These calculated values have been blurred a little, so none is exact

monoclinic HfO2 [P21/c], lithium atom at an interstitial site beside a Ca_Hf substitution; approximate HSE06 (remark: some electrons of Li_i(-1) may be the host's own); binding energy with the Fermi level at the conduction band's bottom: 0.06 eV
diamond cubic Si [Fd-3m], substitutional Te on the Si site paired with the Zn_Si substitutional defect at nearest-neighbour distance; approximate HSE06; binding energy of the pair in charge state +1: 1.63 eV